Machine-learning estimates, not calculations

## C2/c Pd5B2(100) on Pnma TlAgTe(100)
ML-r²SCAN+rVV10 results
remark: this method failed a lab check: work of separation
work of separation: 1.7 J/m²

## C15 MgCu2(100)/trigonal CdAs2O6(10-12)
ML-r²SCAN+rVV10 results
remark: this method failed a lab check: work of separation
work of separation: 2.8 J/m²

## RuAl(110) on PtSi(111) (MnP structure)
ML-r²SCAN+rVV10 results
remark: this method has passed no lab check, and failed one on pairs that react
work of separation: 3.6 J/m²

## tetragonal BiOF(001)/monoclinic SrSiO3(11-1)
ML-r²SCAN+rVV10 results
work of separation: 0.5 J/m²

## monoclinic TaAs2(10-1)/tetragonal Sn(101)
ML-r²SCAN+rVV10 results
work of separation: 1.1 J/m²

## hexagonal Ta2GaC(0001)/tetragonal MnIr(101)
ML-r²SCAN+rVV10 results
work of separation: 5.1 J/m²

## L12 CuAu3(111)/fcc Pt(100)
ML-r²SCAN+rVV10 results
work of separation: 3.2 J/m²

## antifluorite K2S(110)/ferroelectric orthorhombic ZrO2(100)
ML-r²SCAN+rVV10 results
work of separation: 0.8 J/m²

## α-V3S(110)/cubic Cu3VS4(110)
ML-r²SCAN+rVV10 results
remark: this method failed a lab check: work of separation
work of separation: 1.5 J/m²

## Au(111) on a Si2N2O(010) (sinoite type) substrate
ML-r²SCAN+rVV10 results
remark: this method failed its lab check
work of separation: 1.2 J/m²

## tetragonal CoPt(100)/cubic CdTe(100)
ML-r²SCAN+rVV10 results
remark: this method failed a lab check: work of separation
work of separation: 1.6 J/m²

## hexagonal WC(10-11)/tetragonal AgGaS2(110)
ML-r²SCAN+rVV10 results
remark: this method failed a lab check: work of separation
work of separation: 2.2 J/m²

## hexagonal Zr(10-10)/orthorhombic Rb2PtS2(011)
ML-r²SCAN+rVV10 results
remark: this method failed a lab check: work of separation
work of separation: 1.3 J/m²

## bcc W(110)/cubic SrTl(100)
ML-r²SCAN+rVV10 results
work of separation: 2.6 J/m²

## tetragonal CoSn2(101)/CsCl-type TbZn(110)
ML-r²SCAN+rVV10 results
work of separation: 2.2 J/m²

## monoclinic Ni3Sn4(001)/WC-type MoP(0001)
ML-r²SCAN+rVV10 results
work of separation: 4 J/m²

## Pbam Ti9Se2(010) on F-43m AlAs(110)
ML-r²SCAN+rVV10 results
remark: this method failed a lab check: work of separation
work of separation: 1.3 J/m²

## Pm-3n Mo3Ge(111) on R-3m RbHoO2(0001)
ML-r²SCAN+rVV10 results
remark: this method failed a lab check: work of separation
work of separation: 0.5 J/m²

## C2/m TiO(001) on Pbcn Mo2C(111)
ML-r²SCAN+rVV10 results
work of separation: 3.1 J/m²

## P4/mmm Ba2Nb5O9(001) on I-43d Cu15Si4(100)
ML-r²SCAN+rVV10 results
work of separation: 1.3 J/m²

## Pt(111) on PbF2(110) (fluorite structure)
ML-r²SCAN+rVV10 results
remark: this method failed a lab check: a work of adhesion's change between two substrates
work of separation: 0.7 J/m²

## cubic VN(100)/C40 NbGe2(0001)
ML-r²SCAN+rVV10 results
work of separation: 2 J/m²

## I4/m Hf5Te4(110) on Pm-3m TlBr(110)
ML-r²SCAN+rVV10 results
remark: this method failed a lab check: work of separation
work of separation: 0.6 J/m²

## fluorite CaF2(110)/trigonal CaZn2P2(0001)
ML-r²SCAN+rVV10 results
work of separation: 0.5 J/m²

## cubic HfW2(110)/cubic TlBr(110)
ML-r²SCAN+rVV10 results
remark: this method failed a lab check: work of separation
work of separation: 1.6 J/m²

## Re(0001) on a N-ended Ti3AlN(111) (antiperovskite type) substrate
ML-r²SCAN+rVV10 results
remark: this method has passed no lab check, and failed one on pairs that react
work of separation: 4.4 J/m²

## cubic MgPd(110)/cubic GaSb(100)
ML-r²SCAN+rVV10 results
remark: this method failed a lab check: work of separation
work of separation: 1.8 J/m²

## Ni(111) on ReB2(11−20) (rhenium diboride structure)
ML-r²SCAN+rVV10 results
remark: this method has passed no lab check, and failed one on pairs that react
work of separation: 4.8 J/m²

## hexagonal Ho(10-10)/monoclinic Nb6C5(110)
ML-r²SCAN+rVV10 results
work of separation: 4 J/m²

## cubic Mo3Ge(110)/cubic SiC2N4(110)
ML-r²SCAN+rVV10 results
remark: this method failed a lab check: work of separation
work of separation: 1.3 J/m²

## tetragonal Cr5B3(112)/orthorhombic Pt3Ge2(001)
ML-r²SCAN+rVV10 results
work of separation: 3.6 J/m²

## CsCl-type TmTl(111)/L12 VRh3(110)
ML-r²SCAN+rVV10 results
work of separation: 4 J/m²